* R-3m KHoS2(0001) on I41/a BaMoO4(101): ML-r²SCAN+rVV10 with HSE06 band edges (remark: 4f levels left out) conduction offset (film less substrate) 0.35 eV
* hexagonal ZnO(10-10) on top of orthorhombic Ta3N5(001): ML-r²SCAN+rVV10 with HSE06 band edges conduction offset (film less substrate) -0.75 eV
* hexagonal SrIn2P2(10-10) on top of orthorhombic BiVO4(010): ML-r²SCAN+rVV10 with HSE06 band edges conduction offset (film less substrate) 1.02 eV
* rhombohedral NaScO2(10-11) on top of HfO2(011) [Pbca]: ML-r²SCAN+rVV10 with HSE06 band edges conduction offset (film less substrate) -0.14 eV
* cubic ZnGa2O4(110) on top of SiO2(100) [P4_32_12]: ML-r²SCAN+rVV10 with HSE06 band edges conduction offset (film less substrate) -2.65 eV
* cubic C(110) on top of cubic GaAs(111)B: ML-r²SCAN+rVV10 with HSE06 band edges conduction offset (film less substrate) 3.19 eV
* M-LiTa3O8(010) on top of cubic Rb2Se(111): ML-r²SCAN+rVV10 with HSE06 band edges conduction offset (film less substrate) -1.28 eV
* tetragonal CuAlS2(110) on top of orthorhombic Rb2S3(100): ML-r²SCAN+rVV10 with HSE06 band edges conduction offset (film less substrate) 0.78 eV